Zn₃Cu₉La [C2/m, No. 12] | ML-DFT-r2SCAN | plasma frequency: 4.70 eV